Estimates for ideal, clean interfaces

C15 YPt₂(110)/hexagonal Nb₂AlC(0001) by ML-r2SCAN+rVV10 => work of separation 4.43 J/m²
L21 Co₂FeAl(110)/cubic InP(110) by ML-r2SCAN+rVV10 (remark: this method failed a lab check: work of separation) => work of separation 2.46 J/m²
fcc Al(100)/PbFCl-type LaSF(101) by ML-r2SCAN+rVV10 (remark: this method failed a lab check: work of separation) => work of separation 0.86 J/m²
R-3 ScCl3(0001) on F-43m BP(111)B by ML-r2SCAN+rVV10 => work of separation 0.21 J/m²
cubic KZnF₃(110)/hexagonal CaIn₂P₂(101̄0) by ML-r2SCAN+rVV10 => work of separation 0.45 J/m²
C40 TaGe₂(0001)/orthorhombic CrB(010) by ML-r2SCAN+rVV10 => work of separation 4.47 J/m²
orthorhombic ZrPtGe(001)/monoclinic PbTi₃O₇(001) by ML-r2SCAN+rVV10 (remark: this method failed a lab check: work of separation) => work of separation 2.06 J/m²
PbFCl-type NdSF(001)/tetragonal BiOI(001) by ML-r2SCAN+rVV10 => work of separation 0.42 J/m²
P63/mmc NiSb(10-11) on Pnma LaAsTe(001) by ML-r2SCAN+rVV10 (remark: this method failed a lab check: work of separation) => work of separation 1.4 J/m²
chalcopyrite AgAlTe₂(103)/rhombohedral MoS₂(0001) by ML-r2SCAN+rVV10 => work of separation 0.21 J/m²
hexagonal Co(101̄0)/hexagonal MoTe₂(0001) by ML-r2SCAN+rVV10 (remark: this method failed a lab check: work of separation) => work of separation 1.08 J/m²
cubic TaIr₃(111)/hexagonal Ti₂GaC(0001) by ML-r2SCAN+rVV10 => work of separation 5.62 J/m²
cubic SrPd₂(100)/cubic FeCo(110) by ML-r2SCAN+rVV10 => work of separation 2.58 J/m²
β-Ta₂N(112̄1̄)/orthorhombic LaGaO₃(110) by ML-r2SCAN+rVV10 (remark: this method failed a lab check: work of separation) => work of separation 2.17 J/m²
cubic TbNiSb(110)/rhombohedral LaAlO₃(112̄0) by ML-r2SCAN+rVV10 => work of separation 1.46 J/m²
L10 MnPt(101)/trigonal Ta₂C(101̄0) by ML-r2SCAN+rVV10 => work of separation 4.49 J/m²
β′-NbRu(110)/tetragonal ZrSiS(001) by ML-r2SCAN+rVV10 => work of separation 2.36 J/m²
orthorhombic SrHfO₃(010)/cubic CsF(100) by ML-r2SCAN+rVV10 => work of separation 1.63 J/m²
Pm-3m HfRu(100) on Im-3m Na(100) by ML-r2SCAN+rVV10 => work of separation 1.6 J/m²
cubic TiIr₃(110)/monoclinic SrNb₂O₆(010) by ML-r2SCAN+rVV10 (remark: this method failed a lab check: work of separation) => work of separation 1.66 J/m²
P63/mmc Be(0001) on Pm-3m MgAu(110) by ML-r2SCAN+rVV10 => work of separation 2.22 J/m²
tetragonal Nb₃B₂(111)/tetragonal AgInSe₂(110) by ML-r2SCAN+rVV10 (remark: this method failed a lab check: work of separation) => work of separation 2.57 J/m²
orthorhombic YGe(001)/cubic ScSb(100) by ML-r2SCAN+rVV10 => work of separation 1.11 J/m²
cubic LaPb₃(100)/CrB-type TaB(010) by ML-r2SCAN+rVV10 => work of separation 2.68 J/m²
orthorhombic Cu₂SnTe₃(010)/monoclinic Pt₆Si₅(001) by ML-r2SCAN+rVV10 => work of separation 1.5 J/m²
P63/mmc Ru(10-10) on P42/mnm NiF2(110) by ML-r2SCAN+rVV10 (remark: this method failed a lab check: work of separation) => work of separation 1.23 J/m²
cubic LaPd₃(111)/orthorhombic AuSn₄(001) by ML-r2SCAN+rVV10 => work of separation 2.19 J/m²
hexagonal Hf₅Si₃(0001)/fluorite CaF₂(111) by ML-r2SCAN+rVV10 (remark: this method failed a lab check: work of separation) => work of separation 0.96 J/m²
rhombohedral GaF₃(011̄2)/tetragonal MnO₂(100) by ML-r2SCAN+rVV10 => work of separation 1.15 J/m²
Pnma GeS(001) on Fm-3m Rb2Te(110) by ML-r2SCAN+rVV10 => work of separation 0.43 J/m²
cubic SrMg(110)/orthorhombic Sr₃GeO(100) by ML-r2SCAN+rVV10 (remark: this method failed a lab check: work of separation) => work of separation 0.73 J/m²
cubic BaMoO₃(111)/orthorhombic YSi(010) by ML-r2SCAN+rVV10 => work of separation 1.64 J/m²